Estimates for ideal, clean interfaces

estimated r2SCAN+rVV10 run on hexagonal K3Sb(0001) covered by hexagonal Be(0001) (remark: this method failed a lab check: work of separation) finished: ideal work of separation (W_sep) = 0.75 J/m²
estimated r2SCAN+rVV10 run on antiferroelectric PbZrO3(001) covered by full-Heusler Co2FeGa(100) (remark: this method failed a lab check: work of separation) finished: ideal work of separation (W_sep) = 2.28 J/m²
estimated r2SCAN+rVV10 run on cubic InAs(100) covered by antiferroelectric PbZrO3(001) finished: ideal work of separation (W_sep) = 1.11 J/m²
estimated r2SCAN+rVV10 run on P63/mmc Cr2AlC(0001) on Pbca ZnSb(010) (remark: this method failed a lab check: work of separation) finished: ideal work of separation (W_sep) = 2.66 J/m²
estimated r2SCAN+rVV10 run on tetragonal BaTiO3(100) covered by cubic NiAl(110) (remark: this method failed a lab check: work of separation) finished: ideal work of separation (W_sep) = 1.81 J/m²
estimated r2SCAN+rVV10 run on Fd-3m HfW2(100) on Cmcm ScSi(111) finished: ideal work of separation (W_sep) = 4.01 J/m²
estimated r2SCAN+rVV10 run on orthorhombic CaTiO3(010) covered by cubic Cu3NbS4(100) finished: ideal work of separation (W_sep) = 1.01 J/m²
estimated r2SCAN+rVV10 run on Im-3m V(100) on Fm-3m Ir(110) finished: ideal work of separation (W_sep) = 6.12 J/m²
estimated r2SCAN+rVV10 run on La(001) on ZrO2-ended BaZrO3(001) (cubic perovskite structure) (remark: this method failed a lab check: a work of adhesion's change between two substrates) finished: separation work = 1.67 J/m²
estimated r2SCAN+rVV10 run on rhombohedral PtTe(0001) covered by bcc Cr(100) finished: ideal work of separation (W_sep) = 1.76 J/m²
estimated r2SCAN+rVV10 run on Cmcm Fe3Al2Si4(021) on I4/mmm VNi3(101) finished: ideal work of separation (W_sep) = 4.78 J/m²
estimated r2SCAN+rVV10 run on Cu3Au(111)/LaOCl(001) interface (remark: this method failed a lab check: a work of adhesion's change between two substrates) finished: separation work = 0.48 J/m²